Within ML-r2SCAN with HSE06 band edges, the AlN(0001)/Hf₃Ge₂ interface (remark: this method failed a lab check) is found to have an electron barrier of 2.05 eV. Within ML-DFT (r2SCAN), the (101) surface of BAl3O6 (P-1) (from the bulk band edges) is found to have an ionization energy of 8.11 eV. Within ML-r2SCAN with HSE06's shift, melt-quenched amorphous 51.5HfO₂-22.7La₂O₃-25.8ZnO (mol%) (remark: a learned potential made the glass; this method failed a lab check) is found to have a predicted Tauc gap of 5.08 eV. Within ML-hybrid DFT (HSE06), the tellurium vacancy (V_Te) in BiSbTeSe₂ (#160) (remark: further charges may be stable) is found to have a transition level above valence band (0/-1) of 0.51 eV. ScIn₃I₂Br₂O₄ (#4) was studied in ML-r2SCAN+rVV10, where its energy of formation equals -1.79 eV/atom. melt-quenched amorphous KO₀.₄₄₉N₀.₀₃₄ was studied in ML-r2SCAN with HSE06's shift (remark: a learned potential made the glass; this method failed a lab check), where its predicted Tauc gap equals 2.44 eV. a LaZn₅(0001) contact to Ge(100) was studied in ML-r2SCAN+rVV10 with HSE06 band edges (remark: this method failed a lab check), where its electron barrier equals 0.58 eV. Within ML-r2SCAN with HSE06's shift, melt-quenched amorphous 73PbO-27ZrO₂ (mol%) (remark: a learned potential made the glass; this method failed a lab check) is found to have a predicted Tauc gap of 2.81 eV.